Surrogate-model predictions

- P6222 TaGe2(10-11) on Pm-3m HoRh(110): surrogate r2SCAN+rVV10 work of separation 3 J/m²